# Predictions of a model fitted to DFT for known or invented materials

formula	symmetry	functional	resistivity × MFP, worst axis [×10⁻¹⁶ Ω m²]
In5PtRu4	P4/mmm	ML-r²SCAN	19.6
Y2NiRh3As4	P-4m2	ML-r²SCAN	25.7
Ir2NiO6	P-31m	ML-r2SCAN+U	76
La3YIr2	C2	ML-r²SCAN	36.1
GaNiV4	Cmmm	ML-r²SCAN	17.2
Sr2Cu4Ge3Bi	P-4m2	ML-r²SCAN	28.8
Sr2NdAl2O7	I4/mmm	ML-r²SCAN	67
AlIr2Ba2	Immm	ML-r²SCAN	40.4